| crystal | space group | functional | lowest plasma frequency [eV] |
|---|---|---|---|
| Mn2Co2SiPd3 | #166 | ML-DFT (r2SCAN) | 4.14 |
| Mn3Nb18V2Pd2Au21 | #107 | ML-DFT (r2SCAN) | 1.84 |
| Sc2NiIrAl4 intermetallic | #38 | ML-DFT (r2SCAN) | 3.12 |
| Y2Ag2Si | Aea2 | ML-DFT (r2SCAN) | 2.38 |
| Al3Zn2Si4Au24 | P-4 | ML-DFT (r2SCAN) | 3.94 |
| Y2Ru4Ge3P | P4mm | ML-DFT (r2SCAN) | 3.70 |
| Mo2AlSi (molybdenum aluminum silicide) | #187 | ML-DFT (r2SCAN) | 3.57 |
| Ba3Pt2Bi7 | P312 | ML-r²SCAN+rVV10 | 2.25 |